Read every value below as a machine-learned estimate of what the stated method would give, not as a calculation or measurement. Some random noise has been added.

The predicted relaxed interfacial work of separation for an overlayer of Nb(110) on BaF2(110) (fluorite structure) with 4.5e14 atoms/cm² of H at the buried interface (remark: this method failed a lab check: a work of adhesion's change between two substrates), using ML-predicted r2SCAN+rVV10, is 0.3 J/m².
For an interface holding 7.3 B atoms per square nanometre between Pb(111) and NaCl(110) (rock salt structure) (remark: this method failed a lab check: a work of adhesion's change between two substrates), ML-predicted r2SCAN+rVV10 gives the relaxed adhesion energy (work per area to split the interface, minimized over which surface keeps the impurity) as 0.3 J/m2.
For a system consisting of an overlayer of Cr(110) on A-type sesquioxide-type La2O3(0001) with O at a dose of 2.8e14 cm^-2 at the buried interface (remark: this method failed a lab check: a work of adhesion's change between two substrates), the ML-predicted r2SCAN+rVV10 relaxed work of adhesion is 1.6 J/m2.
Entry for NiAl(110) on NbN(001) (rock salt structure) with an amount of C equivalent to 1/2 ML where the two meet (remark: not checked against measurements): ML-predicted r2SCAN relaxed work of separation (cost per unit area of detaching the film, with the impurity on the more favourable face) = 1.7 J/m2.
When TaN(11-20) (ε-TaN structure) coated with CoAl(110), with an amount of F equivalent to 1/3 ML at the boundary (remark: this method has passed no lab check, and failed one on pairs that react) is treated with ML-predicted r2SCAN+rVV10, the relaxed interfacial work of separation is 0.5 J/m2.
